# Values estimated by a neural network for real and hypothetical materials (not calculations)

Na₃NbSe₂S₂ (#35), at 300 K by ML-r2SCAN+rVV10 -> phonon thermal conductivity of the isotopically pure crystal 0.69 W m⁻¹ K⁻¹
Tl₃Sb₂(NO₃)₂F₇ (#12) by ML-DFT (r2SCAN) -> electron effective mass 2.45 m_0
ZrN/InGaAs₂(110) contact by ML-DFT (r2SCAN) -> areal energy density of the interface 1.48 J m-2
CuAu(101) coating on B-terminated aluminium diboride-structured MgB₂(101̄4) by ML-r2SCAN+rVV10 (remark: this method failed a lab check) -> ideal work of separation 2.26 J m-2